Surrogate-model predictions

Cu(110) deposited on ScGe₂(010) by ML-estimated r²SCAN+rVV10 => work of separation per unit area 2.67 J m⁻²